Estimates, from a fitted model

# ML-estimated bulk modulus [GPa]
Co0.04Mg0.96O 165
HgRh2Se4 93
DyCoP 126
Zn0.67Fe0.33O 151
Sm4MgTe7 49.2
RuMnO3 183
CeTiO4 190
SnP2S7 [Pa-3] 16.8
SrGdO2Br [I4/mmm] 70
Sr0.3Eu0.7Fe2P2 69
Y2Pt2Se7 56
ReBr4 [Pa-3] 13.3
CsGe8 49.0
MnGaO3 201
Be2Si 105
Sr2Y10S17 74